Estimates for ideal, clean interfaces

[ML-r2SCAN+rVV10] δ-Ni2Si(001) on a chalcopyrite MgGeAs2(001) substrate (remark: this method failed a lab check: work of separation): interface separation energy = 2.14 J m-2
[ML-r2SCAN+rVV10] R-3m B13C2(01-12) on P63/mmc Mg(0001): interface separation energy = 2.79 J m-2
[ML-r2SCAN+rVV10] Fm-3m ScSe(100) on P4/nmm SrHBr(001) (remark: this method failed a lab check: work of separation): interface separation energy = 0.23 J m-2
[ML-r2SCAN+rVV10] TaN(10-11) [P-6m2] on a monoclinic CoGe(110) substrate: interface separation energy = 4.04 J m-2
[ML-r2SCAN+rVV10] hexagonal Ru7B3(0001) on an antifluorite Rh2P(111) substrate: interface separation energy = 3.72 J m-2
[ML-r2SCAN+rVV10] orthorhombic BeSiN2(100) on a monoclinic ZnWO4(110) substrate: interface separation energy = 1.95 J m-2
[ML-r2SCAN+rVV10] cubic TaIr3(100) on a C15 YPt2(100) substrate: interface separation energy = 4.72 J m-2
[ML-r2SCAN+rVV10] cubic FeRh(110) on an orthorhombic SrHfO3(001) substrate (remark: this method failed a lab check: work of separation): interface separation energy = 1.73 J m-2
[ML-r2SCAN+rVV10] I4/mcm CuAl2(110) on P42/nmc HfO2(001) (remark: this method failed a lab check: work of separation): interface separation energy = 1.31 J m-2
[ML-r2SCAN+rVV10] α-BiTaO4(010) on a trigonal GaPO4(10-10) substrate: interface separation energy = 0.25 J m-2
[ML-r2SCAN+rVV10] cubic TbHg(110) on an orthorhombic CoB(110) substrate: interface separation energy = 3.37 J m-2
[ML-r2SCAN+rVV10] Fm-3m NiSi2(110) on I4/mmm OsAl2(001) (remark: this method failed a lab check: work of separation): interface separation energy = 2.31 J m-2
[ML-r2SCAN+rVV10] cubic Ca(110) on a MoSi2-type TaNi2(110) substrate: interface separation energy = 2.28 J m-2
[ML-r2SCAN+rVV10] rhombohedral KLuS2(10-14) on a tetragonal AlInAs2(100) [zincblende (110)] substrate: interface separation energy = 0.61 J m-2
[ML-r2SCAN+rVV10] P63/mmc La(0001) on P6/mmm TiB2(0001): interface separation energy = 4.22 J m-2
[ML-r2SCAN+rVV10] orthorhombic FeAl6(001) on a cubic ScPtSb(110) substrate (remark: this method failed a lab check: work of separation): interface separation energy = 2.01 J m-2
[ML-r2SCAN+rVV10] tetragonal LaOF(101) on an orthorhombic Ag2BaSnS4(100) substrate: interface separation energy = 0.59 J m-2
[ML-r2SCAN+rVV10] cubic RuAl(111) on a cubic SrPd2(111) substrate: interface separation energy = 2.59 J m-2
[ML-r2SCAN+rVV10] orthorhombic HfSi2(010) on a cubic Xe(111) substrate (remark: this method failed a lab check: work of separation): interface separation energy = 0.19 J m-2
[ML-r2SCAN+rVV10] R-3m PdCoO2(0001) on Pmc21 AlGaN2(100) [wurtzite (11-20)] (remark: this method failed a lab check: work of separation): interface separation energy = 3.49 J m-2
[ML-r2SCAN+rVV10] rhombohedral MgPSe3(0001) on an orthorhombic PtF4(110) substrate: interface separation energy = 0.31 J m-2
[ML-r2SCAN+rVV10] fcc Ag(111) on a B2 PrMg(111) substrate: interface separation energy = 1.99 J m-2
[ML-r2SCAN+rVV10] hexagonal Re(10-10) on an orthorhombic W2C(010) substrate: interface separation energy = 5.44 J m-2
[ML-r2SCAN+rVV10] cubic NdSe(100) on a marcasite-type CuSe2(101) substrate: interface separation energy = 1.59 J m-2
[ML-r2SCAN+rVV10] Fm-3m Ni(110) on Pm-3m CoAl(111): interface separation energy = 5.06 J m-2
[ML-r2SCAN+rVV10] P6/mmm LaGa2(0001) on Fm-3m NbN(100): interface separation energy = 1.83 J m-2
[ML-r2SCAN+rVV10] hcp Lu(10-10) on a hexagonal NbN(10-10) substrate: interface separation energy = 3.81 J m-2
[ML-r2SCAN+rVV10] P63/mmc Re(0001) on Cmcm ZrTe5(010): interface separation energy = 1.13 J m-2
[ML-r2SCAN+rVV10] fcc Pt(100) on a M'-GdTaO4(001) substrate (remark: this method failed a lab check: work of separation): interface separation energy = 1.29 J m-2
[ML-r2SCAN+rVV10] tetragonal Ba2SnO4(001) on a cubic RuS2(100) substrate: interface separation energy = 0.54 J m-2
[ML-r2SCAN+rVV10] L12 Ni3Si(111) on a cubic TiIr3(111) substrate: interface separation energy = 4.57 J m-2
[ML-r2SCAN+rVV10] Re(0001) on CoSi2(111) (fluorite structure) (remark: this method has passed no lab check, and failed one on pairs that react): work of interfacial separation per unit area = 4.42 J m-2